the InNb/amorphous ZrO2 interface, with 2 interfacial O atoms per nm² was studied in ML-r²SCAN (remark: a learned potential made the glass; this method failed a lab check), where its effective work function (EWF) equals 4.12 eV.

Within ML-r²SCAN, a neutral strontium vacancy defect in Nb16Sr3O23 (Cmmm, #65) (Sr-rich regime) is found to have a defect formation enthalpy ΔHf of 3.66 eV.

amorphous Si-Al-Mg-Sc-O (cation ratio Si:Al:Mg:Sc = 28:27:24:21) was studied in an ML model of a learned potential, where its density equals 2.92 g cm⁻³.

Within ML-r²SCAN+U, a (101)-oriented surface of Ta2F3 (Pnma, #62) (from the bulk band edges) is found to have an E_vac − E_VBM of 4.42 eV.

Within ML-r²SCAN+rVV10, a neutral hafnium vacancy defect in Bi2HfLi (P4/nmm, #129) (Hf-rich regime) is found to have a defect formation enthalpy ΔHf of 1.38 eV.

Within ML-HSE06, Na5LiNbB3O10 (P1) is found to have an ε∞ of 2.59.

Within ML-r²SCAN, the RuAu/amorphous Al2O3 interface (remark: a learned potential made the glass) is found to have an unrelaxed work of adhesion of 0.53 J m-2.

Within ML-r²SCAN, largely disordered FeAl on amorphous Al2O3 with 7 O/nm² between them (remark: a learned potential made the glass) is found to have an unrelaxed work of adhesion of 2.81 J m-2.

the MgSSe (50% Se)/GaAs heterojunction on a (001) Ge substrate was studied in ML-HSE06 with spin–orbit coupling (remark: this method failed a lab check), where its valence band offset of MgS0.5Se0.5 with respect to GaAs equals -2.04 eV.

the interface between Hf2Si and H-terminated diamond(111) was studied in ML-r²SCAN, where its interfacial energy per unit area (γ_int) equals 1.13 J m-2.

Within an ML model of a dielectric-dependent hybrid with spin–orbit coupling, the AgNbO3/SrHfO3 heterojunction on a (001) SrHfO3 substrate (remark: this method failed a lab check) is found to have a valence band offset of AgNbO3 with respect to SrHfO3 of 1.26 eV.

InSn7Se11 (P1) (temperature: 300) was studied in ML-r²SCAN+rVV10, where its average lattice thermal conductivity κL at 300 K without isotope scattering (Boltzmann transport equation, r2SCAN) equals 0.61 W m⁻¹ K⁻¹.